the (102) CdZn2BeO4 surface (space group I-42m) (from the bulk band edges) was studied in ML-r²SCAN, where its valence band maximum below the vacuum level equals 6.11 eV.
Within ML-r2SCAN+rVV10, glassy Zr0.97Sr0.03O1.047N0.615 (remark: a learned potential made the glass) is found to have a Young's modulus (Y) of 145 GPa.
Within ML-r2SCAN+rVV10, NaBi3S5 (space group C2/c) is found to have a m_e* of 0.34 mₑ.
Within ML-r²SCAN, a neutral Y monovacancy in Y2Co2Cu (space group Immm) (Y-rich) is found to have a formation enthalpy of 2.45 eV.
InAlSi2S6 (space group I4/mcm) was studied in ML-r2SCAN+rVV10, where its predicted band-gap energy equals 2.41 eV.
Within ML-r²SCAN, ScTi11N16 (space group C2/m) is found to have a bulk modulus of 233 GPa.
Within ML-r2SCAN+U, Li2MnSiO4 (space group Pmn21) (at 300 K) is found to have an isotopically pure lattice thermal conductivity of 10.9 W m-1 K-1.
C10H32ZnN6O16S2 (space group P-1) was studied in ML-r2SCAN+U+rVV10, where its m_e* equals 13.0 mₑ.